Estimates, from a fitted model

# ML-estimated C12 [GPa]; ML-estimated α_L [ppm/K]; ML-estimated bulk modulus B [GPa]
SrRuF6 | 37, 17.3, 50
GaCo3 | 160, 12.9, 180
C3Ga4 | 100, 9.9, 140
Co0.88Zn0.12O [Fm-3m] | 130, 12.8, 180
TbFe4Mo2N9 | 100, 8.2, 150
Co3B2 | 170, 11.2, 250
SnW2O8 | 63, -6.0, 71
LuGa2Fe2C | 90, 11.7, 150
Sn7Mo3 | 76, 12.4, 110
cubic Fe0.67Ni0.33 [Fm-3m, no. 225] | 110, 10.6, 120
Cr0.13Ni0.87 | 160, 12.7, 190
Zr0.3Ti0.7N0.935 | 130, 8.9, 270
Ru0.98Ir0.02O2 | 230, 6.1, 280
cubic Mn2.43Fe0.4559Ni0.0141Ca0.12Tl1.98Ge3O12 [Ia-3d, no. 230] | 61, 7.7, 90
La0.1Gd0.9 | 25, 11.8, 36
copper(II) iodide (CuI2) | 16, 23.0, 18
Mg0.39Nb0.61PbO3 | 78, 7.6, 110
F2 | 3.6, 44.1, 4.0
Re0.38Fe0.62 | 180, 8.0, 270
Sc2Cr2Cd3Cl3F15 | 31, 12.3, 51
N0.97As0.03 | 2.7, 32.9, 4.0
lithium chlorate (LiClO3) | 16, 44.1, 27
Mn8Al21P7N12 | 100, 8.5, 130
CaGa3 | 31, 18.9, 54
Ca0.2Mg0.8O | 80, 11.8, 150
LiCl0.1F0.9 | 39, 36.9, 61
EuI3O12 | 29, 17.5, 48
Zn2Ge0.95Si0.05Se4 | 30, 9.8, 46
Te0.31V2.69 | 110, 9.4, 160
Tm2Sn3As4 | 39, 12.8, 65
Rb3Li3Cr2Br12 | 11, 34.1, 16
Rh0.27Ru0.73 | 190, 7.1, 300